Estimates, from a fitted model

Columns: ML-estimated linear thermal expansion coefficient [ppm/°C]; ML-estimated atomic volume [Å³/atom]; ML-estimated melting point [K]; ML-estimated Debye temperature Θ_D [K]
Co3Ga2Pt6O18 (cobalt gallium platinum oxide), 7.2 10.92 1553 385
Ce0.8Pr0.2Ru2CP, 8.9 15.37 1803 344
Li2Al2PbS5, 13.7 20.7 1191 286
Na2TeCl4O14, 42.6 14.92 473 249
FePSe, 9.5 14.65 1409 583
intermetallic LiTi2Pt4 (Fd-3m), 12.2 15.21 1709 268
intermetallic Mn2Fe, 14.8 12.07 1535 443
Si0.9Ge0.1C, 2.6 10.53 2555 1046
intermetallic Cu3Os, 11.5 12.45 1437 325
CaNd2Se4 (calcium neodymium selenide), 12.9 26.0 1790 234
Sb3GeTe2, 14.9 29.5 805 192
Rh3Si2 (rhodium silicide), 10.8 13.27 1780 391
FeS2.75BiSe0.25O9, 11.6 13.95 868 326
Cu2PNaO5, 11.1 11.37 1264 431
Ho2S3O9, 16.9 14.65 969 286
Zn3V2SrH2O10, 9.7 11.60 1198 402